Learned estimates of DFT results for materials that may not exist (not simulated directly):

We ran ML-r²SCAN shifted to the HSE06 gap on La13Y5Lu6O36 (P1, #1) and found that its direct absorption onset at α = 1 μm⁻¹ is 5.49 eV.
When K3NaAg2H6 (P-3m1, #164) is calculated with ML-r²SCAN shifted to the HSE06 gap, the direct absorption onset at α = 1 μm⁻¹ is 3.35 eV.
When K3NaZr2O6 (C2/m, #12) is calculated with ML-r²SCAN shifted to the HSE06 gap, the direct absorption onset at α = 1 μm⁻¹ is 6.04 eV.
We ran ML-r²SCAN+rVV10 shifted to the HSE06 gap on TiSi8N12 (Pm) and found that its direct absorption onset at α = 1 μm⁻¹ is 3.74 eV.
We ran ML-r²SCAN shifted to the HSE06 gap on Ni2HIO6 (Cm, #8) and found that its direct absorption onset at α = 1 μm⁻¹ is 3.35 eV.
We ran ML-r²SCAN shifted to the HSE06 gap+SOC on BiAuS2 (P1, #1) and found that its direct absorption onset at α = 1 μm⁻¹ is 1.20 eV.
When MnBrI (Pmn2_1, #31) is calculated with ML-r²SCAN+U+rVV10 shifted to the HSE06 gap, the direct absorption onset at α = 1 μm⁻¹ is 4.35 eV.
When CsLi3S2 (C2/m) is calculated with ML-r²SCAN shifted to the HSE06 gap, the direct absorption onset at α = 1 μm⁻¹ is 4.32 eV.
When Sc6InTe6Au3Se6 (P-1, #2) is calculated with ML-r²SCAN shifted to the HSE06 gap+SOC, the direct absorption onset at α = 1 μm⁻¹ is 1.14 eV.
We ran ML-r²SCAN shifted to the HSE06 gap on Sr3Ca3YFeN6 (P6_3/mmc, #194) and found that its direct absorption onset at α = 1 μm⁻¹ is 1.57 eV.
When K2SrTh2Mo6O24 (P-1, #2) is calculated with ML-r²SCAN shifted to the HSE06 gap, the direct absorption onset at α = 1 μm⁻¹ is 4.93 eV.
When Cs2CuCrBr4 (P1, #1) is calculated with ML-r²SCAN+rVV10 shifted to the HSE06 gap, the direct absorption onset at α = 1 μm⁻¹ is 2.59 eV.